crystal & symmetry & case & method & remark & result \\
\hline
LaIr3O6(023) surface & No. 12 & - & ML-r2SCAN & - & ionization energy 4.22 eV \\
Cu2Ni3Se8(101) surface & No. 12 & - & ML-r2SCAN & - & work function 5.37 eV \\
Zr12InPbSi4C6 & No. 174 & - & ML-r²SCAN, quasi-harmonic to first order & - & mean linear thermal expansion at 300 K by r2SCAN 7.2 10⁻⁶/K \\
In11S16 & No. 115 & - & ML-HSE06 & - & estimated band gap 0.00 eV \\
scandium monosilicide & No. 63 & - & ML-r2SCAN & - & mean linear thermal expansion at 300 K 9.4 ppm/K \\
In0.9375Ga0.0625As/Al0.25Ga0.75Sb on GaSb(110) & - & - & ML-HSE06 + spin-orbit coupling & this method failed a lab check & electron barrier from the first layer into the second 1.18 eV \\
Mg5CdS6 & No. 12 & point defect In_Cd, under the most favorable growth conditions for the defect & ML-r²SCAN with HSE06 band edges & further charges may be stable & formation energy with Fermi level in mid gap -0.21 eV \\
Y3MoO6(BO3) & No. 173 & - & ML-r2SCAN & - & mean electron effective mass 4.9 m_e \\